Surrogate-model predictions

CuGaS2 (101) [I-42d] on a HfS2 (0001) [P-3m1] substrate was studied in ML-r2SCAN+rVV10, where its separation work equals 0.3 J m⁻².
Within ML-r2SCAN+rVV10, Pd4S (100) [P-42_1c] on a MgO2H2 (0001) [P-3m1] substrate (remark: this method failed a lab check: work of separation) is found to have a separation work of 0.7 J m⁻².
Within ML-r2SCAN+rVV10, a Ca (111)/Ta-terminated TaN (0001) (ε-TaN type) stack (remark: this method has passed no lab check, and failed one on pairs that react) is found to have an ideal work of separation (W_sep) of 3 J m⁻².
Within ML-r2SCAN+rVV10, P4/nmm SmSF(001) on P-43m Cu3NbS4(100) is found to have a separation work of 0.7 J m⁻².
Na2Te (111) [Fm-3m] on a KErS2 (10-14) [R-3m] substrate was studied in ML-r2SCAN+rVV10, where its separation work equals 0.4 J m⁻².
Rh (110) [Fm-3m] on a GaAs (110) [F-43m] substrate was studied in ML-r2SCAN+rVV10 (remark: this method failed a lab check: work of separation), where its separation work equals 3 J m⁻².
Within ML-r2SCAN+rVV10, Pd16S7 (110) [I-43m] on a RbAgO (101) [I4/mmm] substrate (remark: this method failed a lab check: work of separation) is found to have a separation work of 0.7 J m⁻².
Within ML-r2SCAN+rVV10, YAlO3 (100) [Pnma] on a Ca2Si (011) [Pnma] substrate is found to have a separation work of 1.4 J m⁻².